Surrogate-model predictions

Formula & Method & Remark & Work of separation [J/m²] \\
\hline
P-3m1 MgBe2N2(0001) on Fm-3m HgF2(111) & ML-predicted r²SCAN+rVV10 & - & 1.6 \\
MnAl(001) on Si$_3$Ge(110) [diamond structure (100)] & ML-predicted r²SCAN+rVV10 & this method failed a lab check: work of separation & 3.2 \\